# Estimates from a network trained on simulations for materials that may not exist (not calculations)

## amorphous Sn40Mg30In30 oxide
ML-r2SCAN+rVV10 results
remark: a learned potential made the glass
Young's modulus of elasticity: 122 GPa

## AgNbO3/LaY0.5Al0.5O3, strained to SrTiO3 (001)
an ML model of a dielectric-dependent hybrid with spin–orbit coupling results
remark: this method failed a lab check
CBO (LaAl0.5Y0.5O3 relative to AgNbO3): 3.6 eV

## Hf2Nb2Al3 intermetallic in No. 191
ML-r²SCAN results
bulk modulus B_0: 144 GPa

## Os(0001)–MoSi-terminated Mo3Si(001) (A15 type) interface
ML-r2SCAN+rVV10 results
remark: this method failed a lab check
work of separation: 4.8 J m-2

## calcium indium selenide Ca2InSe2 in No. 59
ML-r²SCAN results
plasma frequency: 3.1 eV

## amorphous As-Ga-S-Sb (25 at.% Ga, 14 at.% S and 11 at.% Sb, balance As)
ML-r2SCAN+rVV10 results
remark: a learned potential made the glass
density (d): 4.9 g/cm³

## strontium lanthanum indium sulfide SrLaInS4 in No. 62
ML-r²SCAN results
G: 22 GPa

## YTa3W2MoSe12 in No. 11, (10-1)-oriented surface
ML-r2SCAN+rVV10 results
VBM depth below vacuum: 4.6 eV

## NbNi3/H-terminated diamond(111) interface
ML-r²SCAN results
interfacial energy: 1.3 J m-2

## β-Al0.75In0.5Ga0.75O3/β-In0.25Al0.75GaO3, strained to β-Al0.25In0.25Ga1.5O3 (−201)
an ML model of a dielectric-dependent hybrid with spin–orbit coupling results
remark: this method failed a lab check
CBO (β-Al0.75In0.25GaO3 relative to β-Al0.75In0.5Ga0.75O3): 0.3 eV

## magnesium indium fluoride MgInF5 in No. 15
ML-r²SCAN results
E_f: -3.2 eV/atom

## CrB/AlAs(110) interface
ML-r²SCAN results
interfacial energy: 2.3 J m-2

## Al0.7Pr0.3O1.5/4H-SiC interface
ML-r2SCAN with hybrid band edges results
remark: a learned potential made the glass; this method failed a lab check; 4f levels left out
conduction band offset (barrier for electrons): 0.9 eV

## indium chromium molybdenum oxide InCrMoO6 in No. 102
ML-r2SCAN+U results
hole mass: 6 m_0

## francium sodium hydride Fr2NaH3 in No. 71
ML-r2SCAN+rVV10 results
hole mass: 1.0 m_0

## calcium aluminum nitride Ca3Al2N4 in No. 15, F interstitial (F_i)
an ML model of the study of a defect (r2SCAN+rVV10, against HSE06's band edges) results
remark: further charges may be stable
energy of formation of the defect with the Fermi energy at the gap centre, in the growth limit that favours it: 2.0 eV

## yttrium bismuth vanadium oxide YBiV2O8 in No. 82
ML-HSE results
estimated bandgap energy: 3.6 eV

## amorphous Si-N-H-O (26 at.% N, 8 at.% H and 5 at.% O, balance Si, density 2.644 g/cm³)
ML-r2SCAN+rVV10 results
remark: a learned potential made the glass
energy of formation from the elements: -0.5 eV/atom

## lithium tantalum niobium oxide Li2TaNbO6 in No. 161, Nb-site Ti (Ti_Nb)
ML-HSE results
remark: further charges may be stable
(+1/0) charge transition level above the VBM: 1.1 eV

## monolayer InSe on PdBi2
ML-r2SCAN+rVV10 with HSE06 band edges results
remark: this method failed a lab check
n-type Schottky barrier height: 0.1 eV

## Fr3Zr2Fe6ReMo2 in No. 166
ML-DFT-LDA results
bulk modulus B_0: 58 GPa

## Rh2CuInB in P4/mmm
ML-DFT-LDA results
estimated bandgap energy: 0.0 eV

## rubidium lanthanum selenide RbLaSe2 in No. 166, for T = 300 K
ML-r2SCAN+rVV10 results
lattice thermal conductivity κ_pure of isotopically pure material: 3.2 W/m·K

## strontium magnesium oxide SrMgO in No. 64, neutral Mg vacancy (V_Mg), under magnesium-rich conditions
ML-r²SCAN results
formation energy E_f: 1.0 eV

## P42/mbc PdSe(001) on C2/m Ga4GeO8(001)
ML-r2SCAN+rVV10 with HSE06 band edges results
VBO (PdSe relative to Ga4GeO8): 2.9 eV

## Si6Ti9Ga7O32 in R-3m
ML-r2SCAN+U results
bulk modulus B_0: 166 GPa

## amorphous Hf94Zr6 oxynitride with 6% N
ML-r2SCAN+rVV10 results
remark: a learned potential made the glass
density (d): 9.4 g/cm³

## ruthenium rhodium phosphide RuRh3P3 in No. 62, neutral Rh vacancy (V_Rh), under rhodium-rich conditions
ML-r²SCAN results
formation energy E_f: 1.3 eV

## amorphous Hf58Zr22La20 oxide
ML-r²SCAN results
remark: a learned potential made the glass
total dielectric constant (electronic + ionic): 21

## K5CuZrNbO5F6 in P4
ML-PBEsol+U results
total (electronic + ionic) dielectric constant: 24

## Ba2Ir4BiSb3 in P-4m2
ML-r²SCAN results
plasma frequency: 3.4 eV

## R-3m RbSmSe2(10-14) on Pn-3m Cu2O(110), fit 2
ML-r2SCAN+rVV10 with HSE06 band edges results
remark: 4f levels left out
VBO (RbSmSe2 relative to Cu2O): -0.4 eV